Surrogate-model predictions

[ML-estimated HSE06] 4H-SiC (P63mc), Se on the C sublattice with a single C interstitial as its nearest neighbour: binding energy evaluated at the conduction band's bottom = 1.61 eV
[ML-estimated HSE06] monoclinic HfO2, Zr_Hf-Be_i pair: binding energy (positive if they attract) (Zr_Hf(0) + Be_i(0) → Zr_Hf–Be_i(0)) = 0.11 eV
[ML-r2SCAN] AlAs (F-43m), Cl migration by the vacancy mechanism, zinc-blende, on As's site, paired with a vacancy of As, charge +3: diffusion barrier = 2.37 eV
[ML-estimated HSE06] InGaZnO4 (P2/m), nearest-neighbor pair of a Sc_Ga substitution and Al on the In site, an ordered alloy: pair binding energy (Al_In(0) + Sc_Ga(0) → Al_In–Sc_Ga(0)) = 0.09 eV
[ML-HSE06] 2H-MoS2 (P63/mmc), complex of chlorine replacing a sulfur atom and strontium in place of one molybdenum atom (remark: shallow levels aren't counted): depth of the +1/0 level below the CBM = 1.38 eV
[estimated HSE06] zinc-blende BAs, nearest-neighbour configuration of a single B vacancy and Mn at a site normally held by B: reaction energy gain for Mn_B(0) + v_B(0) → Mn_B–v_B(0) = 0.67 eV
[ML-predicted HSE06] bixbyite In2O3, nearest-neighbour configuration of interstitial N and Ga occupying one In site: energy lowering upon pairing, Ga_In(0) + N_i(+2) → Ga_In–N_i(+2) = 0.61 eV
[surrogate HSE06] BN (F-43m), Sb in place of one B atom beside Al on the B site: defect-pair binding energy for Al_B(0) + Sb_B(-2) → Al_B–Sb_B(-2) = 0.49 eV
[ML-r2SCAN] CdTe, Ti on the Cd site paired with a Cd vacancy carrying total charge -2, zinc-blende: migration barrier = 1.5 eV
[estimated HSE06] zinc-blende InP (F-43m), complex of one Y atom in place of a host In atom and one As atom in place of a host In atom at nearest-neighbour separation: binding energy (positive if they attract) (Fermi level at the valence band's top) = 0.11 eV
[ML-predicted r2SCAN] ZnS (F-43m), substitutional N on the S sublattice diffusing with a S vacancy carrying total charge +1, zinc-blende: hopping barrier for long-range diffusion = 2.05 eV
[ML-estimated HSE06] ZnSe, +1 state of mobile interstitial In, zinc-blende: hopping barrier for long-range diffusion = 0.92 eV